Estimated by a model fitted to DFT

Pm-3m Cu3Au(110) on Pnma SrRuO3(010)
functional: ML-predicted r2SCAN+rVV10
ideal work of separation: 2.35 J/m²

ZnWO4(010) [P2/c]/MnF2(100) [P42/mnm] stack
functional: ML-predicted r2SCAN+rVV10
ideal work of separation: 0.59 J/m²